We used a machine-learned model to estimate what the named method would give for every value below; these are not calculations or measurements. Some random noise has been added.

For the 1NN complex of Hf at an interstitial site with Ta at a site normally held by Ge in SiGe, the ML-predicted HSE06 neutral complex binding energy is 1.3 eV.
With ML-predicted HSE06, the pair stabilization energy (energy saved by combining two neutral defects into a neutral complex) for a pair of adjacent defects in SiGe comprising Mg occupying one Si site and Zr on the Ge sublattice is about 2.0 eV.
As for the defect in Ge made by adding the C_i defect to a dopant-vacancy complex of composition Al3V, the capture energy (drop in energy on adding one neutral interstitial to the neutral cluster) with ML-predicted HSE06 comes out at 6.03 eV.
Using ML-predicted HSE06, we find that the pairing energy (isolated neutral defects minus neutral pair, positive if bound) for a complex of N at a site normally held by Ge and the Ni_Ge substitutional defect at nearest-neighbour separation in Ge (Fd-3m) is 1.43 eV.
If ML-predicted HSE06 is used for the Ca_Ge substitutional defect immediately neighbouring the Hf interstitial in germanium, the resulting neutral complex binding energy is about 2.1 eV.
At the ML-predicted HSE06 level, the pair stabilization energy (energy saved by combining two neutral defects into a neutral complex) for interstitial Cu paired with substitutional Ba on the Ge site at nearest-neighbour distance in germanium is about 1.69 eV.
The incremental binding energy (separate cluster and interstitial minus the combined complex, all neutral) that ML-predicted HSE06 assigns to the Mn interstitial bound to the vacancy-centred Bi4V cluster in Si is about 0.60 eV.
If you need the interstitial-to-cluster binding energy for a single Te4V defect in silicon with the Zr_i defect attached (remark: all defects neutral), ML-predicted HSE06 gives 0.4 eV.
We report the ML-predicted HSE06 binding energy (neutral pair relative to its separate neutral parts, positive if bound) for Cr substituting for Si as a nearest neighbour of an interstitial Au atom in SiGe, ordered as zinc blende (the real alloy is random) as 2.6 eV.
Q: What is the ML-predicted HSE06 binding energy (cost of moving the two defects far apart, all species neutral) for one B atom in place of a host Ge atom in the first coordination shell of the Ag_i defect in SiGe, ordered as zinc blende (the real alloy is random)? A: about 0.8 eV.
